These calculated values have been blurred a little, so none is exact

approximate HSE06 predicts that the (Sr_Hf + Y_Zr) complex in ordered Hf₀.₅Zr₀.₅O₂ (Pc) (long-range-ordered alloy) (remark: the host may rearrange around Sr_Hf–Y_Zr(+1); the host may rearrange around Sr_Hf(+2)) has a binding energy (positive if they attract) (Sr_Hf(+2) + Y_Zr(-1) → Sr_Hf–Y_Zr(+1)) of 0.75 eV.

approximate HSE06 predicts that the (Ba_Hf + Zr_Hf) complex in monoclinic HfO₂ (remark: the host may rearrange around Ba_Hf–Zr_Hf(0); the host may rearrange around Ba_Hf(0)) has a binding energy (positive if they attract) (between neutral defects) of 0.03 eV.